Machine-learning estimates, not calculations

According to surrogate r2SCAN+rVV10, VP(10-10) [P6_3/mmc] covered by YAg(111) [Pm-3m] has a work of separation of 2.58 J m-2.
According to surrogate r2SCAN+rVV10, the Nb(110)/AlN(11−20) (wurtzite structure) interface (remark: this method failed its lab check) has a work of separation of 2.56 J m-2.